Estimated by a model fitted to DFT

Task: estimate the estimated r2SCAN+rVV10 result for bcc Cr (110) on top of hexagonal NbN (10$\bar{1}$0).
Answer: work of separation 4.32 J/m²

Task: estimate the estimated r2SCAN+rVV10 result for orthorhombic La$_{3}$TaO$_{7}$ (100) on top of orthorhombic antiperovskite Ba$_{3}$GeO (010).
Answer: work of separation 1.6 J/m²

Q: What does estimated r2SCAN+rVV10 give for Co3O4(110) on top of LaCrO3(001)?
A: The work of separation is 2.35 J/m².

Q: What does estimated r2SCAN+rVV10 give for α-Al (100) on top of antifluorite Na$_{2}$O (110) (remark: this method failed a lab check: work of separation)?
A: The work of separation is 1.49 J/m².

Task: estimate the estimated r2SCAN+rVV10 result for L12 ScRh$_{3}$ (110) on top of hexagonal Hf$_{3}$Al$_{3}$C$_{5}$ (0001).
Answer: work of separation 4.25 J/m²

Q: What does estimated r2SCAN+rVV10 give for cubic HfW$_{2}$ (110) on top of tetragonal FeNi (001)?
A: The work of separation is 5.13 J/m².

Q: What does estimated r2SCAN+rVV10 give for monoclinic CuAl (11$\bar{2}$) on top of cubic TiRu (100)?
A: The work of separation is 4.51 J/m².

Task: estimate the estimated r2SCAN+rVV10 result for tetragonal MnF$_{2}$ (101) on top of wurtzite-derived Mg$_{2}$PN$_{3}$ (100).
Answer: work of separation 1.75 J/m²

Task: estimate the estimated r2SCAN+rVV10 result for P4/nmm CuMnAs(001) on Fd-3m Si(100) (remark: this method failed a lab check: work of separation).
Answer: work of separation 3.51 J/m²

Q: What does estimated r2SCAN+rVV10 give for Fm-3m NdTe(100) on Pmn21 Te2SO7(010) (remark: this method failed a lab check: work of separation)?
A: The work of separation is 0.66 J/m².

Task: estimate the estimated r2SCAN+rVV10 result for monoclinic LaNbO$_{4}$ (110) on top of tetragonal ZnP$_{2}$ (001).
Answer: work of separation 0.69 J/m²

Q: What does estimated r2SCAN+rVV10 give for F-43m AlP(111)A on P63/mmc GaS(0001)?
A: The work of separation is 0.27 J/m².

Task: estimate the estimated r2SCAN+rVV10 result for the Ca (001)–diamond-type C (111) interface (remark: this method failed its lab check).
Answer: work of separation 1.53 J/m²

Task: estimate the estimated r2SCAN+rVV10 result for hexagonal Dy (0001) on top of hexagonal Tm (10$\bar{1}$1).
Answer: work of separation 2.27 J/m²

Q: What does estimated r2SCAN+rVV10 give for tetragonal HfSiS (001) on top of antifluorite Na$_{2}$Te (110) (remark: this method failed a lab check: work of separation)?
A: The work of separation is 0.3 J/m².

Task: estimate the estimated r2SCAN+rVV10 result for cubic Nb$_{3}$Pt (111) on top of CsCl-type HoMg (100).
Answer: work of separation 3.47 J/m²

Task: estimate the estimated r2SCAN+rVV10 result for the Os (0001)–BaO-terminated BaTiO$_{3}$ (001) interface (remark: this method failed a lab check: a work of adhesion's change between two substrates).
Answer: work of separation 0.88 J/m²

Q: What does estimated r2SCAN+rVV10 give for P63/mmc La(0001) on R3m Ga3PO7(11-20) (remark: this method failed a lab check: work of separation)?
A: The work of separation is 3.65 J/m².

Task: estimate the estimated r2SCAN+rVV10 result for ζ-Fe2N-type W$_{2}$C (010) on top of low-BaSi$_{2}$O$_{5}$ (100) (remark: this method failed a lab check: work of separation).
Answer: work of separation 0.65 J/m²

Task: estimate the estimated r2SCAN+rVV10 result for cubic Ir (100) on top of monoclinic AlNbO$_{4}$ (20$\bar{1}$) (remark: this method failed a lab check: work of separation).
Answer: work of separation 1.01 J/m²

Q: What does estimated r2SCAN+rVV10 give for tetragonal SmSF (001) on top of t-HfO$_{2}$ (001)?
A: The work of separation is 0.95 J/m².

Task: estimate the estimated r2SCAN+rVV10 result for orthorhombic CuSe$_{2}$ (010) on top of tetragonal WSi$_{2}$ (001).
Answer: work of separation 1.36 J/m²

Task: estimate the estimated r2SCAN+rVV10 result for hexagonal Hf$_{5}$Si$_{3}$ (10$\bar{1}$1) on top of α-Al (110).
Answer: work of separation 3.03 J/m²

Task: estimate the estimated r2SCAN+rVV10 result for tetragonal FeGa$_{3}$ (001) on top of rhombohedral B (10$\bar{1}$1).
Answer: work of separation 2.46 J/m²